Surrogate-model predictions for possibly hypothetical materials (not calculations)

Q: What does ML-r²SCAN+rVV10 give for fcc Al(100) on cubic LuRh<sub>2</sub>(111) (remark: this method failed a lab check)?
A: The work of separation (WoS) is 4.40 J m-2.

Q: What does ML-r²SCAN+U give for trigonal PbB<sub>2</sub>O<sub>4</sub> (P-31c) (T = 300 K)?
A: The k<sub>L</sub> (no isotope scattering) is 3.8 W/m·K.

Task: estimate the ML-r2SCAN result for a neutral vacant tin site in tetragonal Sn<sub>7</sub>ZrO<sub>16</sub> (I4<sub>1</sub>/acd) (tin-rich environment).
Answer: formation energy E<sub>f</sub> 11.88 eV

Q: What does ML-HSE06 give for Si–Sc–O glass (23 at.% Si, 12.4 at.% Sc and 64.6 at.% O) (remark: a learned potential made the glass)?
A: The predicted E<sub>gap</sub> (incl. tail states) is 5.61 eV.

Task: estimate the ML-r²SCAN+D4 result for trigonal LiTi<sub>4</sub>Te<sub>4</sub> (P-3m1).
Answer: modulus of elasticity in shear 30.4 GPa

Q: What does ML-r2SCAN give for triclinic Al<sub>4</sub>Rh<sub>7</sub>Cr (P-1)?
A: The predicted energy gap is 0.00 eV.

Task: estimate the ML-HSE06 result for trigonal Ba<sub>3</sub>Zr<sub>2</sub>TiO<sub>9</sub> (P-3m1).
Answer: high-frequency dielectric constant 4.56

Q: What does ML-HSE06 + SOC give for Al0.8125Ga0.1875P/In0.5Ga0.5P on GaAs(110) (remark: this method failed a lab check)?
A: The valence band discontinuity ΔE<sub>v</sub> (positive if higher in Al<sub>0.8125</sub>Ga<sub>0.1875</sub>P) is -0.34 eV.

Task: estimate the ML-r2SCAN result for cubic In<sub>2</sub>PtGe (Fm-3m).
Answer: bulk elastic modulus 90 GPa

Task: estimate the ML-r2SCAN result for ErS on 6H-SiC(000-1).
Answer: interfacial energy per unit area (γ<sub>int</sub>) 1.54 J m-2

Task: estimate the ML-r²SCAN+rVV10 with HSE06 band edges result for the rhombohedral GeSb<sub>2</sub>Te<sub>4</sub>(0001)/fergusonite NdNbO<sub>4</sub>(110) heterointerface (remark: 4f levels left out).
Answer: valence band discontinuity ΔE<sub>v</sub> (positive if higher in GeSb<sub>2</sub>Te<sub>4</sub>) 1.63 eV

Q: What does ML-r2SCAN give for tetragonal InCuGe<sub>2</sub> (P4/nmm)?
A: The electrical resistivity at 300 K is 19.6 μΩ·cm.

Q: What does ML-HSE06 give for Zn2GdRuO6 (I4/m)?
A: The predicted energy gap is 2.25 eV.

Task: estimate the ML-r2SCAN result for orthorhombic HfC (Pnma).
Answer: orientation-averaged linear expansion coefficient α(300 K) 5.4 10⁻⁶/K

Q: What does ML-r2SCAN give for a (20-1) slab of monoclinic Th<sub>3</sub>PaC<sub>4</sub> (C2/m)?
A: The E<sub>surf</sub> is 1.10 J m-2.

Q: What does an ML model of a dielectric-dependent hybrid + SOC give for the Ba<sub>0.5</sub>Ca<sub>0.5</sub>Hf<sub>0.25</sub>Sn<sub>0.75</sub>O<sub>3</sub>/KTa<sub>0.5</sub>Nb<sub>0.5</sub>O<sub>3</sub> interface (substrate: Sr<sub>0.5</sub>Ca<sub>0.5</sub>SnO<sub>3</sub>(001)) (remark: this method failed a lab check)?
A: The conduction band discontinuity ΔE<sub>c</sub> (positive if higher in KTa<sub>0.5</sub>Nb<sub>0.5</sub>O<sub>3</sub>) is -1.42 eV.